Predictions of a model fitted to DFT for known or invented materials (not calculations):

When CuIr₃Y₂ in R3̄m, rhombohedral is calculated with ML-r2SCAN, the reflectance (450 nm) is 58 %. When BiAgY₄S₈ in R3m, rhombohedral is calculated with ML-r²SCAN+rVV10 shifted to the HSE06 gap, the direct absorption at 589 nm is 0 per μm. We ran ML-r2SCAN on Pt₃NiCu₂Al₁₅La₂Sr in Imm2, orthorhombic and found that its states at the Fermi level is 0.29 per eV per atom. We ran ML-r2SCAN on InU₆Hf₃N₁₃ in Pm3̄, cubic and found that its longitudinal sound speed is 5.1 km/s.